Estimated by a model fitted to DFT

- I41/amd Sn(110) on P63/mmc MnTe(0001): ML-r2SCAN+rVV10 (remark: this method failed a lab check: work of separation) work of separation 0.6 J/m²
- Cs2TeCl6(110)/ferroelectric orthorhombic HfO2(110): ML-r2SCAN+rVV10 work of separation 0.4 J/m²
- Au(111)/SrS2(112): ML-r2SCAN+rVV10 (remark: this method failed a lab check: work of separation) work of separation 1 J/m²
- P63/mmc Nb2AlC(0001) on I41md TaAs(103): ML-r2SCAN+rVV10 work of separation 3.8 J/m²
- Cu3Sn(100)/TiSi2(010) [Fddd]: ML-r2SCAN+rVV10 work of separation 2.7 J/m²
- NdMg2(100)/Na(100): ML-r2SCAN+rVV10 work of separation 0.9 J/m²
- MoP(10-11)/Cr(110): ML-r2SCAN+rVV10 work of separation 4.1 J/m²
- CuInO2(11-20)/cubic CsPbBr3(100): ML-r2SCAN+rVV10 work of separation 0.8 J/m²
- SiC(110) [F-43m]/KSmS2(10-14): ML-r2SCAN+rVV10 work of separation 1.2 J/m²
- LiZn(110)/HgIn(01-12): ML-r2SCAN+rVV10 work of separation 1.6 J/m²
- Cmcm Hf3AlN(010) on P63/mmc MoSe2(0001): ML-r2SCAN+rVV10 (remark: this method failed a lab check: work of separation) work of separation 1.7 J/m²
- Pm-3m RbAu(100) on Fm-3m LiCl(100): ML-r2SCAN+rVV10 work of separation 0.3 J/m²
- P4/mbm V3B2(100) on Pnnm In4Se3(010): ML-r2SCAN+rVV10 (remark: this method failed a lab check: work of separation) work of separation 2 J/m²
- I4/mcm Mo5Si3(110) on P63/mcm Hf5Si3(10-10): ML-r2SCAN+rVV10 work of separation 4.1 J/m²
- CuAl2(110)/Fe2B(101): ML-r2SCAN+rVV10 work of separation 3.3 J/m²
- ScAl3(100)/Ag(111): ML-r2SCAN+rVV10 work of separation 2.3 J/m²